Estimated by a model fitted to DFT

MnIr(112) [P4/mmm] deposited on Ti(10-11) [P63/mmc] by surrogate r²SCAN+rVV10 -> work of separation 5.04 J/m²
Pm-3m NbO(100) on Im-3m Cr(110) by surrogate r²SCAN+rVV10 -> work of separation 3.55 J/m²
I41/amd WB(001) on P-3m1 SrMg2As2(0001) by surrogate r²SCAN+rVV10 (remark: this method failed a lab check: work of separation) -> work of separation 1.3 J/m²
Re(0001) [P63/mmc] deposited on NdZn(111) [Pm-3m] by surrogate r²SCAN+rVV10 -> work of separation 3.38 J/m²
RuSi(100) [P213] deposited on ZnWO4(010) [P2/c] by surrogate r²SCAN+rVV10 -> work of separation 1.24 J/m²
V(110) [Im-3m] deposited on Mg2NF(101) [I41/amd] by surrogate r²SCAN+rVV10 (remark: this method failed a lab check: work of separation) -> work of separation 1.71 J/m²
Sr(111) on top of MoB(112) (α-MoB structure) by surrogate r²SCAN+rVV10 (remark: this method has passed no lab check, and failed one on pairs that react) -> work of separation 2.15 J/m²
TiSi2(010) [Cmcm] deposited on ZrN(100) [Fm-3m] by surrogate r²SCAN+rVV10 -> work of separation 2.36 J/m²
I4/mcm Cr5B3(001) on P4/nmm BaHI(001) by surrogate r²SCAN+rVV10 (remark: this method failed a lab check: work of separation) -> work of separation 0.87 J/m²
CoAl(111) [Pm-3m] deposited on YSi2(11-20) [P6/mmm] by surrogate r²SCAN+rVV10 -> work of separation 4.12 J/m²
Al(110) [Fm-3m] deposited on Ni(110) [Fm-3m] by surrogate r²SCAN+rVV10 -> work of separation 4.51 J/m²
Ta5Ge3(110) [I4/mcm] deposited on LaPd3(111) [Pm-3m] by surrogate r²SCAN+rVV10 -> work of separation 3.22 J/m²
La(111) on NiGe(111) (MnP structure) by surrogate r²SCAN+rVV10 (remark: this method has passed no lab check, and failed one on pairs that react) -> work of separation 2.7 J/m²
Pm-3m Ni3Si(110) on P-3m1 SrMg2Bi2(0001) by surrogate r²SCAN+rVV10 (remark: this method failed a lab check: work of separation) -> work of separation 2.26 J/m²
ZrAl3(001) [I4/mmm] deposited on HfIr3(111) [Pm-3m] by surrogate r²SCAN+rVV10 -> work of separation 4.7 J/m²
NbIr3(111) [Pm-3m] deposited on SnO2(101) [P42/mnm] by surrogate r²SCAN+rVV10 (remark: this method failed a lab check: work of separation) -> work of separation 3.04 J/m²
MoTe2(001) [P21/m] deposited on PbF2(111) [Fm-3m] by surrogate r²SCAN+rVV10 (remark: this method failed a lab check: work of separation) -> work of separation 0.26 J/m²
Y3Ge5(011) [Fdd2] deposited on ZnGeAs2(100) [I-42d] by surrogate r²SCAN+rVV10 (remark: this method failed a lab check: work of separation) -> work of separation 1.56 J/m²
Mo(110) on top of Ta-terminated TaN(10−12) (tungsten carbide structure) by surrogate r²SCAN+rVV10 (remark: this method has passed no lab check, and failed one on pairs that react) -> work of separation 4.6 J/m²
Hf(0001) [P63/mmc] deposited on DyNiSb(110) [F-43m] by surrogate r²SCAN+rVV10 (remark: this method failed a lab check: work of separation) -> work of separation 2.96 J/m²
Ni3B(010) [Pnma] deposited on HgCdO2(11-1) [C2/m] by surrogate r²SCAN+rVV10 (remark: this method failed a lab check: work of separation) -> work of separation 2.21 J/m²
Tl(0001) on top of Mo-terminated MoB2(0001) (rhombohedral MoB2 structure) by surrogate r²SCAN+rVV10 (remark: this method has passed no lab check, and failed one on pairs that react) -> work of separation 2.24 J/m²
LiPd(10-11) [P-6m2] deposited on K2PtS2(011) [Immm] by surrogate r²SCAN+rVV10 (remark: this method failed a lab check: work of separation) -> work of separation 0.75 J/m²
P63/mmc Ti3AlC2(0001) on R-3m PtTe(0001) by surrogate r²SCAN+rVV10 -> work of separation 2.69 J/m²